{"formula": "Cs4AgAuSb2", "sg": "C2/m", "xc": "ML-r2SCAN+rVV10", "shear modulus [GPa]": 7.5}
{"formula": "monoclinic SnSbBSe₄", "sg": "P2₁, No. 4", "xc": "ML-r2SCAN+rVV10", "shear modulus [GPa]": 12.0}
{"formula": "rhombohedral Ta₂V₃Pd", "sg": "R-3m, No. 166", "xc": "ML-DFT (r2SCAN)", "shear modulus [GPa]": 85}
{"formula": "tetragonal Mg₅RhAu", "sg": "P4/mmm, No. 123", "xc": "ML-DFT (r2SCAN)", "shear modulus [GPa]": 29.8}